AlGaAs (Al content 12.5%)/Al₀.₅₆₂₅Ga₀.₄₃₇₅As₀.₃₇₅Sb₀.₆₂₅ interface, coherently strained to (001)-oriented InP / ML-HSE06 with spin–orbit coupling (remark: this method failed a lab check) / conduction band offset ΔE_c (positive if lower in Al₀.₁₂₅Ga₀.₈₇₅As) 0.72 eV
Al₀.₇₅Ga₀.₂₅As₀.₅₆₂₅P₀.₄₃₇₅/Al₀.₁₈₇₅Ga₀.₈₁₂₅As₀.₇₅P₀.₂₅ interface, coherently strained to (110)-oriented In₀.₂₅Al₀.₇₅As / ML-HSE06 with spin–orbit coupling (remark: this method failed a lab check) / conduction band offset ΔE_c (positive if lower in Al₀.₇₅Ga₀.₂₅As₀.₅₆₂₅P₀.₄₃₇₅) -0.10 eV
InGaP (In content 68.75%)/GaAs interface, coherently strained to (001)-oriented InP / ML-HSE06 with spin–orbit coupling (remark: this method failed a lab check) / conduction band offset ΔE_c (positive if lower in In₀.₆₈₇₅Ga₀.₃₁₂₅P) -0.16 eV
GaSb/InAlAs (In content 31.25%) interface, coherently strained to (001)-oriented GaSb / ML-HSE06 with spin–orbit coupling (remark: this method failed a lab check) / conduction band offset ΔE_c (positive if lower in GaSb) -0.09 eV